Estimates, from a fitted model

# ML-estimated elastic constant C11 [gigapascals]; ML-estimated elastic modulus [GPa]; ML-estimated energy of formation [eV per atom]; ML-estimated Debye temperature θ_D [kelvins]; ML-estimated volume per atom [Å³]
Al0.48N0.32Co6.32W0.88 = 302 257 -0.07 435 11.3
Ag0.91Au0.09 = 138 92 -0.01 221 17.0
Al0.91Sc0.09N = 340 273 -1.7 881 10.8
LaCd0.98Co0.02Si = 128 110 -0.60 294 24
Zn9BiSe6Cl9 = 51 36.4 -1.1 199 24
LiScBiF7 = 93 66 -3.2 319 13.2
BIn3P4 = 119 105 -0.23 345 21
Ga4Gd3Zr2 = 135 117 -0.68 281 22